Surrogate-model predictions

Crystal & Functional & Remark & Work of separation (WoS) [J/m²] \\
\hline
Cmcm CaAg(001) on Pm-3m SrTl(111) & surrogate r²SCAN+rVV10 & - & 1.33 \\
tetragonal Hf3Te2(001) grown on chalcopyrite CaGeN2(001) & surrogate r²SCAN+rVV10 & this method failed a lab check: work of separation & 0.68 \\